Properties predicted by machine learning for real and hypothetical materials.

Q: What does ML-r²SCAN give for tetragonal Ga3RhScZr2Si2 [P4/nmm]?
A: The average imaginary part of the interband relative permittivity (800–2500 nm) is 31.

Q: What does ML-r²SCAN give for tetragonal Pt5Ir3Al9Ce [P-4m2]?
A: The average imaginary part of the interband relative permittivity (800–2500 nm) is 34.

Task: estimate the ML-r²SCAN result for cubic Sn3RuY [Pm-3n].
Answer: average imaginary part of the interband relative permittivity (800–2500 nm) 28

Task: estimate the ML-r²SCAN result for orthorhombic Ni2ScB2 [Pma2].
Answer: average imaginary part of the interband relative permittivity (800–2500 nm) 39

Task: estimate the ML-r²SCAN result for Sr5Ca2Zn [Pbam].
Answer: average imaginary part of the interband relative permittivity (800–2500 nm) 31

Task: estimate the ML-r²SCAN result for cubic NiRuTi2 [Fm-3m].
Answer: average imaginary part of the interband relative permittivity (800–2500 nm) 42

Task: estimate the ML-r²SCAN result for Ir12AlAs3 [P4/mmm].
Answer: average imaginary part of the interband relative permittivity (800–2500 nm) 32

Task: estimate the ML-r²SCAN result for orthorhombic CuFS [Pnma].
Answer: average imaginary part of the interband relative permittivity (800–2500 nm) 15

Task: estimate the ML-r²SCAN result for Zr3FeGa8 [R3m].
Answer: average imaginary part of the interband relative permittivity (800–2500 nm) 42

Q: What does ML-r²SCAN give for LaRhIn5 [P4/mmm]?
A: The average imaginary part of the interband relative permittivity (800–2500 nm) is 31.

Q: What does ML-r²SCAN give for tetragonal Pd6RuY [P4/mmm]?
A: The average imaginary part of the interband relative permittivity (800–2500 nm) is 45.

Task: estimate the ML-r²SCAN result for Ti2CrMn [P4/mmm].
Answer: average imaginary part of the interband relative permittivity (800–2500 nm) 29